At the ML-r2SCAN+rVV10 with HSE06 band edges level, Na-site Mg (Mg_Na) in Au1 Na2 Sb1 (space group Cmcm, #63) (remark: further charges may be stable) shows a (+1/0) level relative to the valence band maximum of 0.66 eV.
At the ML-r2SCAN with HSE06 band edges level, S-site As (As_S) in Pt1 S1 Sb1 (space group Pbca, #61) (remark: further charges may be stable) shows a (+1/0) level relative to the valence band maximum of 0.26 eV.
At the ML-HSE06 level, Se-site F (F_Se) in ordered Zn2.5Cd1.5CuSe2.5S2.5 (space group F222, #22) (remark: further charges may be stable) shows a (+1/0) level relative to the valence band maximum of 1.19 eV.
According to ML-r2SCAN with HSE06 band edges, Fe-site Ge (Ge_Fe) in Fe2 O16 P4 Pb3 (space group P21/c, #14) (remark: further charges may be stable) has a (+1/0) level relative to the valence band maximum of 2.58 eV.
At the ML-HSE06 level, interstitial H (H_i) in Ga1 Li1 O8 W2 (space group P2/c, #13) (remark: further charges may be stable) shows a (+1/0) level relative to the valence band maximum of 3.89 eV.
According to ML-r2SCAN with HSE06 band edges, a missing N atom (V_N) in Mg2 N3 Sb1 (space group Cmc21, #36) (remark: further charges may be stable) has a (+1/0) level relative to the valence band maximum of 2.63 eV.
According to ML-HSE06, W on Be's site in Be3WN4 (space group Pmn21) (remark: further charges may be stable) has a (+1/0) level relative to the valence band maximum of 3.07 eV.
According to ML-HSE06, a native W interstitial (W_i) in Mo2 S6 W1 (space group P3m1, #156) (remark: further charges may be stable) has a (+1/0) level relative to the valence band maximum of 1.02 eV.
At the ML-HSE06 level, Mg on Hf's site in Ca2Al2Hf2O9 (space group Pbcn) (remark: further charges may be stable) shows a (+1/0) level relative to the valence band maximum of 0.92 eV.
According to ML-r2SCAN with HSE06 band edges, Ca-site La (La_Ca) in Ca3 Pb1 S4 (space group R3, #146) (remark: further charges may be stable) has a (+1/0) level relative to the valence band maximum of 2.56 eV.
According to ML-HSE06, La-site Co (Co_La) in La2O2Te (lanthanum oxytelluride) (space group I4/mmm, #139) (remark: further charges may be stable) has a (+1/0) level relative to the valence band maximum of 0.01 eV.
According to ML-r2SCAN with HSE06 band edges, Li on Ca's site in CaSiO3 (space group P21/c) (remark: further charges may be stable) has a (+1/0) level relative to the valence band maximum of 0.71 eV.
At the ML-r2SCAN+rVV10 with HSE06 band edges level, interstitial Tl in Tl4USe4 (space group C2/m) (remark: further charges may be stable) shows a (+1/0) level relative to the valence band maximum of 1.31 eV.
At the ML-r2SCAN with HSE06 band edges level, Sc-site Mg (Mg_Sc) in O12 Sc6 W1 (space group R-3, #148) (remark: further charges may be stable) shows a (+1/0) level relative to the valence band maximum of 0.81 eV.
According to ML-HSE06, Tl-site Mn (Mn_Tl) in Se4 Tl3 U1 (space group P2/c, #13) (remark: further charges may be stable) has a (+1/0) level relative to the valence band maximum of 0.85 eV.
According to ML-r2SCAN+rVV10 with HSE06 band edges, As on Sn's site in SnF4 (space group I4/mmm) (remark: further charges may be stable) has a (+1/0) level relative to the valence band maximum of 4.30 eV.
At the ML-HSE06 level, La-site Zr (Zr_La) in Cu2 La2 O2 S1 Te1 (space group P4mm, #99) (remark: further charges may be stable) shows a (+1/0) level relative to the valence band maximum of 1.60 eV.
According to ML-r2SCAN with HSE06 band edges, S on F's site in TlCdF3 (space group Immm) (remark: further charges may be stable) has a (+1/0) level relative to the valence band maximum of 1.63 eV.
According to ML-r2SCAN with HSE06 band edges, Pb-site Bi (Bi_Pb) in Ir4 Pb1 S8 (space group C2, #5) (remark: further charges may be stable) has a (+1/0) level relative to the valence band maximum of 1.14 eV.
According to ML-HSE06, Zr-site Mo (Mo_Zr) in baghdadite (Ca3ZrSi2O9) (remark: further charges may be stable) has a (+1/0) level relative to the valence band maximum of 2.87 eV.
According to ML-HSE06, O-site B (B_O) in YScO3 (yttrium scandate) (space group Ibca, #73) (remark: further charges may be stable) has a (+1/0) level relative to the valence band maximum of 3.50 eV.
At the ML-r2SCAN with HSE06 band edges level, a Si antisite on the Mg site (Si_Mg) in ordered MgGe0.5Si0.5As2 (space group Pmmn, #59) (remark: further charges may be stable) shows a (+1/0) level relative to the valence band maximum of 0.84 eV.
According to ML-r2SCAN+rVV10 with HSE06 band edges, O-site N (N_O) in Bi3 O2 S3 (space group I4/mmm, #139) (remark: further charges may be stable) has a (+1/0) level relative to the valence band maximum of 0.01 eV.
At the ML-r2SCAN+rVV10 with HSE06 band edges level, Cd-site In (In_Cd) in Au1 Cd2 Ga1 S4 (space group I-42m, #121) (remark: further charges may be stable) shows a (+1/0) level relative to the valence band maximum of 1.48 eV.
At the ML-r2SCAN with HSE06 band edges level, In-site Cr (Cr_In) in Ba1 In2 O4 (space group P21/m, #11) (remark: further charges may be stable) shows a (+1/0) level relative to the valence band maximum of 2.14 eV.
At the ML-r2SCAN+rVV10 with HSE06 band edges level, O-site F (F_O) in MgMoTeO6 (magnesium telluromolybdate) (space group P21212, #18) (remark: further charges may be stable) shows a (+1/0) level relative to the valence band maximum of 3.25 eV.
At the ML-r2SCAN+rVV10 with HSE06 band edges level, F on Na's site in Na2Ag3F8 (space group P-1) (remark: further charges may be stable) shows a (+1/0) level relative to the valence band maximum of 0.96 eV.
At the ML-r2SCAN with HSE06 band edges level, interstitial Se in Sc2Se3 (space group P-31c) (remark: further charges may be stable) shows a (+1/0) level relative to the valence band maximum of 0.15 eV.
According to ML-r2SCAN with HSE06 band edges, a Sc antisite on the O site (Sc_O) in O12 Re1 Sc6 (space group R-3, #148) (remark: further charges may be stable) has a (+1/0) level relative to the valence band maximum of 1.53 eV.
According to ML-HSE06, As-site Se (Se_As) in As2 Mg1 Sr2 (space group Cmc21, #36) (remark: further charges may be stable) has a (+1/0) level relative to the valence band maximum of 1.83 eV.
According to ML-r2SCAN+rVV10 with HSE06 band edges, Ta-site W (W_Ta) in Cu3TaTe4 (copper tantalum telluride) (space group P-43m, #215) (remark: further charges may be stable) has a (+1/0) level relative to the valence band maximum of 1.09 eV.
According to ML-HSE06, a missing Te atom (V_Te) in Al1 Ba1 Ga1 Te4 (space group P4/nbm, #125) (remark: further charges may be stable) has a (+1/0) level relative to the valence band maximum of 0.92 eV.